# A fitted model's guesses for known or invented materials (not calculations)

| formula | space group | case | functional | result |
|---|---|---|---|---|
| Mg$_3$InGa$_{28}$N$_{31}$ | P1, #1 | neutral point defect Vac$_{\mathrm{N}}$, N-rich | ML-r2SCAN | formation energy 2.83 eV |
| Nd$_4$AlSn$_3$Rh$_4$ | P$\bar{6}$m2, #187 | - | ML-r2SCAN | intrinsic resistivity at 300 K 96 μΩ·cm |
| Pt | Fm$\bar{3}$m, #225 | Ag at infinite dilution | ML-r2SCAN | solution enthalpy referenced to the pure solute element 0.06 eV |
| HfZr6Ti | Amm2 | - | ML-r2SCAN | modulus of rigidity 44.1 GPa |